Calculated results with some random noise added

approximate HSE06 run on CuAu-type InGaAs2, C on As's site next to interstitial H, an ordered alloy finished: pair binding energy for a Fermi level at the valence band's top = 1.67 eV
approximate HSE06 run on monoclinic Ga2O3, S at a site normally held by O paired with substitutional F on the O site at nearest-neighbour distance finished: transition level for +3/+1 relative to the VBM = 1.08 eV
approximate HSE06 run on Hf0.5Zr0.5O2 in hafnia's polar orthorhombic form, with Hf and Zr in alternate (001) planes, N_O substitution paired with a Ti atom occupying a Hf site finished: location of ε(-2/-3) above the valence band edge = 5.24 eV
approximate HSE06 run on quartz (SiO2) (P3221), one K atom in an interstitial position and substitutional Ge on the Si site side by side (remark: the host may rearrange around Ge_Si–K_i(-1); the host may rearrange around K_i(-1)) finished: pair binding energy at total charge -1 = 3.46 eV